Learned estimates of DFT results for known or invented materials (not calculations):

RhSi(111) (P213)/Se(10-10) (P3121) Schottky contact by ML-r2SCAN+rVV10 with HSE06 band edges (remark: this method failed a lab check) -> electron barrier 0.99 eV
amorphous Si-C (19 at.% C, balance Si, ρ = 2.298 g/cm³) by ML-r2SCAN+rVV10 (remark: a learned potential made the glass) -> formation energy 0.30 eV/atom